Estimated by a model fitted to DFT

compound & method & remark & work of separation [J/m²] \\
\hline
R-3m Y2C(0001) on Fddd RuAl2(101) & ML-estimated r²SCAN+rVV10 & this method failed a lab check: work of separation & 2.83 \\
Os(0001)/Si-ended CoSi(111) & ML-estimated r²SCAN+rVV10 & this method has passed no lab check, and failed one on pairs that react & 4.23 \\
Fm3̄m Li₂S(111)/R3̄m KErS₂(0001) stack & ML-estimated r²SCAN+rVV10 & - & 0.38 \\
Fm3̄m ScAs(100)/Pm3̄m BaSnO₃(100) stack & ML-estimated r²SCAN+rVV10 & this method failed a lab check: work of separation & 1.46 \\